Estimated by a model fitted to DFT

| Compound | Symmetry | System | Theory | Remark | Result |
|---|---|---|---|---|---|
| wurtzite AlN | - | B_Al–Cl_N | ML-HSE06 | - | binding energy (positive if they attract) (B_Al(0) + Cl_N(+2) → B_Al–Cl_N(+2)) 1.22 eV |
| baddeleyite (O₂Zr) | - | Nb_Zr–Nᵢ | ML-estimated HSE06 | - | binding energy (positive if they attract) (Nb_Zr(+1) + N_i(+3) → Nb_Zr–N_i(+4)) 0.03 eV |
| CaF2 | Fm-3m | Ni migration by the interstitial mechanism, fluorite-type, charge +1 | ML-estimated r²SCAN | - | migration barrier 1.52 eV |
| beta-Ga₂O₃ | C2/m | As_O–P_Ga | ML-HSE06 | - | binding energy (positive if they attract) (As_O(+5) + P_Ga(+2) → As_O–P_Ga(+7)) -1.93 eV |
| 4H-SiC | P63mc | Te on C's site next to interstitial Ni | ML-HSE06 | - | binding energy (positive if they attract) (Te_C(+2) + Ni_i(0) → Te_C–Ni_i(+2)) 0.27 eV |
| CuAu-I ordered As₂GaIn | - | N_As–Asᵢ, an ordered alloy | ML-HSE06 | - | binding energy (positive if they attract) (N_As(0) + As_i(+1) → N_As–As_i(+1)) 0.81 eV |
| α-quartz SiO2 | P3221 | interstitial O next to interstitial vanadium (V, which isn't a vacancy) | ML-estimated HSE06 | shallow levels aren't counted | transition level above valence band (+2/+1) 0.86 eV |
| HfO2 | Pca21 | C on O's site next to W on Hf's site | ML-predicted HSE06 | - | binding energy (positive if they attract) (Fermi level at the conduction band's bottom) -1.02 eV |
| zircon (O₄SiZr) | - | Na_Si–V_Si | estimated HSE06 | - | binding energy (positive if they attract) (between neutral defects) 2.39 eV |
| 2H-Se₂W | - | Cd_W–Cl_Se | ML-predicted HSE06 | - | binding energy (positive if they attract) (Cd_W(-2) + Cl_Se(0) → Cd_W–Cl_Se(-2)) 1.6 eV |
| zinc-blende GaAs | F-43m | N on As's site next to interstitial Na | estimated HSE06 | - | binding energy (positive if they attract) (N_As(0) + Na_i(+1) → N_As–Na_i(+1)) -0.13 eV |
| wurtzite GaN | - | Ca_Ga–Ge_Ga | ML-estimated HSE06 | - | binding energy (positive if they attract) (Ca_Ga(0) + Ge_Ga(+1) → Ca_Ga–Ge_Ga(+1)) 0.25 eV |
| GeSi | F4̄3m | migration of the Re interstitial, ordered zinc-blende, doubly positive | ML-estimated r²SCAN | - | migration barrier 1.22 eV |
| h-BN | P6₃/mmc | N_B–W_B | estimated HSE06 | shallow levels aren't counted | transition level above valence band (+1/0) 3.27 eV |
| rutile O₂Sn | P4₂/mnm | Coᵢ–Fᵢ | ML-HSE06 | shallow levels aren't counted | transition level above valence band (+2/+1) 0.85 eV |
| hexagonal La2O3 | P-3m1 | Ga on La's site next to Sn on La's site | surrogate HSE06 | shallow levels aren't counted | transition level above valence band (+2/+1) 0.45 eV |
| diamond cubic Si | - | Se_Si–Mnᵢ | estimated HSE06 | - | binding energy (positive if they attract) (between neutral defects) 1.05 eV |
| sphalerite TeZn | - | Ta_Zn–Liᵢ | ML-predicted HSE06 | - | binding energy (positive if they attract) (Ta_Zn(+1) + Li_i(+1) → Ta_Zn–Li_i(+2)) -0.22 eV |
| α-Al₂O₃ | - | Li_Al–V_O | ML-HSE06 | shallow levels aren't counted | transition level above valence band (-1/-2) 5.27 eV |
| Ge | Fd3̄m | migration of the Ru interstitial, diamond-cubic, singly positive | estimated r²SCAN | - | migration barrier 0.56 eV |
| BAs | F-43m | Sb migration by the interstitial mechanism, zinc-blende, charge -1 | ML-HSE06 | - | migration barrier 1.68 eV |
| periclase (MgO) | - | O_Mg–S_O | estimated HSE06 | shallow levels aren't counted | transition level above valence band (+2/+1) 2.15 eV |
| GeO₂ | P3₁21 | migration of the Co interstitial, α-quartz, net charge 0 | ML-estimated HSE06 | - | migration barrier 0.38 eV |
| SZn | F4̄3m | vacancy-assisted diffusion of substitutional Be on Zn sites, zinc-blende, doubly negative | ML-predicted HSE06 | - | migration barrier 1.55 eV |
| bixbyite In₂O₃ | - | K_In–Zn_In | ML-HSE06 | shallow levels aren't counted | transition level above valence band (0/-1) 1.06 eV |
| LiO₃Ta | R3c | migration of the Ga interstitial, rhombohedral, triply positive | ML-r²SCAN | - | migration barrier 1.95 eV |
| 2H-MoS2 | P63/mmc | Ca on Mo's site next to Se on S's site | estimated HSE06 | - | binding energy (positive if they attract) (Ca_Mo(0) + Se_S(0) → Ca_Mo–Se_S(0)) 0.24 eV |
| Ir | Fm3̄m | migration of the F interstitial, fcc | ML-estimated r²SCAN | - | migration barrier 0.55 eV |
| wurtzite ZnO | - | B on Zn's site next to Ge on Zn's site | ML-estimated HSE06 | - | binding energy (positive if they attract) (B_Zn(+1) + Ge_Zn(0) → B_Zn–Ge_Zn(+1)) 0.38 eV |
| HfO₄Zr | Pc | Ca_Hf–Oᵢ, an ordered alloy | surrogate HSE06 | - | binding energy (positive if they attract) (Ca_Hf(-2) + O_i(0) → Ca_Hf–O_i(-2)) 0.49 eV |
| N₄Si₃ | P6₃/m | migration of the Cr interstitial, β-phase, net charge 0 | surrogate HSE06 | - | migration barrier 0.52 eV |
| 3C-GaP | - | S_P–V_Ga | estimated HSE06 | - | binding energy (positive if they attract) (between neutral defects) 2.82 eV |